Surrogate-model predictions for materials that may not exist.

Calculations on Sr₈Ge₃ [#2] with ML-r2SCAN meta-GGA yield a total density of states (TDOS) at EF of 0.248 per eV per atom.